Estimates from a network trained on simulations for known or invented materials:

At the ML-HSE06 level, trigonal ScInWO6 (P-31c, trigonal) shows an optical dielectric constant of 4.61.
At the ML-r2SCAN level, a Be3Ti gate on a-Al2O3 (remark: a learned potential made the glass) shows an unrelaxed work of adhesion of 2.98 J/m^2.
According to ML-r2SCAN, orthorhombic NaMn2Ga3 (Cmcm, orthorhombic) has an intraband plasma frequency of 2.29 eV.
At the ML-r2SCAN+rVV10 with HSE06 band edges level, hexagonal GaN (10-10) on orthorhombic Ag2BaSnS4 (001) shows a valence band discontinuity ΔEv (positive if higher in the film) of -1.52 eV.
According to ML-r2SCAN, Ca3Pt4Sn4 (Immm) has a formation energy of -0.84 eV atom⁻¹.
At the ML-r2SCAN with HSE06 band edges level, the O self-interstitial (O_i) in triclinic NdV3Co3WO14 (P-1, triclinic) (remark: further charges may be stable; 4f levels left out) shows a (+1/0) CTL above the VBM of 0.71 eV.
According to ML-r2SCAN, hexagonal BaAg4Sn6 (P-6m2, hexagonal) has an estimated band gap of 0.00 eV.
According to ML-G0W0 with spin-orbit coupling, monoclinic BaMgS3 (P21/c, monoclinic) has an estimated band gap of 3.77 eV.
At the ML-r2SCAN level, orthorhombic Hf2CoCu2Ni (Pmc21, orthorhombic) shows an estimated band gap of 0.00 eV.
According to ML-r2SCAN+rVV10, amorphous As24S42Se34 (remark: a learned potential made the glass) has a ΔE_form of 0.02 eV atom⁻¹.
According to ML-r2SCAN, cubic Ni3PtC (Pm-3m, cubic) has a bulk modulus B of 245 GPa.
At the ML-r2SCAN+rVV10 level, Ir (111) on a B-terminated ZrB2 (0001) (aluminium diboride type) substrate (remark: this method failed a lab check) shows a reversible work per unit area to separate the interface into two free surfaces of 5.02 J/m^2.
According to ML-r2SCAN+rVV10 with HSE06 band edges, cubic Y2O3 (110) on cubic Si (100) has a valence band discontinuity ΔEv (positive if higher in the film) of -3.74 eV.
According to ML-r2SCAN, HMgTeF7 (Pmna) has a formation energy of -2.61 eV atom⁻¹.
At the ML-r2SCAN level, amorphous Y0.57Al0.43O0.6N0.6 (remark: a learned potential made the glass) shows a static dielectric constant of 16.9.
According to an ML model of a dielectric-dependent hybrid with spin–orbit coupling, the KTaxSb1−xO3 (x = 0.5)/NaSbO3 interface, (001) orientation, at the in-plane lattice constant of SrTiO3 (remark: this method failed a lab check) has a conduction band discontinuity ΔEc (positive if higher in the second layer) of -2.34 eV.
According to ML-r2SCAN, cubic Y2CuTe4 (Fd-3m, cubic) has a G of 12.9 GPa.
At the ML-r2SCAN+rVV10 level, tetragonal Tl3Re2OBr10 (I4/mmm, tetragonal) shows a hole eff. mass of 3.08 m_e.
At the ML-r2SCAN+rVV10 with HSE06 band edges level, a Be-on-Te antisite defect (Be_Te) in tetragonal Hg3BeTe4 (P-4m2, tetragonal) (remark: further charges may be stable) shows a (0/−1) CTL above the VBM of 0.57 eV.
According to ML-r2SCAN+rVV10 with HSE06 band edges, an α-Al (100) contact to cubic CaO (100) (remark: this method failed a lab check) has an electron injection barrier of 1.71 eV.
At the ML-r2SCAN level, Sr3CaPd4Au16 (Im-3m) shows a G of 29.1 GPa.
According to ML-r2SCAN, amorphous Co91Hf9 (remark: a learned potential made the glass) has a ΔE_form of 0.02 eV atom⁻¹.
According to ML-HSE06 with spin–orbit coupling, In0.1875Al0.8125As0.0625Sb0.9375/In0.0625Ga0.9375As0.3125Sb0.6875 on InAs(110) (remark: this method failed a lab check) has a conduction band discontinuity ΔEc (positive if higher in the second layer) of -0.78 eV.
According to ML-HSE06, a Ni-on-Mg substitution (Ni_Mg) in tetragonal SrMgSbF (P4/nmm, tetragonal) (remark: further charges may be stable) has a (0/−1) CTL above the VBM of 0.72 eV.